Surrogate-model predictions

[surrogate r²SCAN+rVV10] TiSb2(110) (I4/mcm)/FePd(001) (P4/mmm) junction: work of separation W_sep = 3.32 J/m2
[surrogate r²SCAN+rVV10] SiC(111)A (F-43m)/Ba2BiSbO6(10-11) (R-3) junction: work of separation W_sep = 2.66 J/m2
[surrogate r²SCAN+rVV10] CuAu(001) (P4/mmm)/Ta2C(01-11) (P-3m1) junction: work of separation W_sep = 3.75 J/m2
[surrogate r²SCAN+rVV10] AgGaSe2(110) (I-42d)/BaTiO3(110) (P4mm) junction: work of separation W_sep = 0.97 J/m2